| Crystal | Symmetry | Theory | Result |
|---|---|---|---|
| La2RhCoP2O2 | P-4m2 | ML-r2SCAN | volume 16.6 Å³/atom |
| Ca1 Mg1 V4 | #71 | ML-r2SCAN | unscreened plasma energy of free electrons 2.52 eV |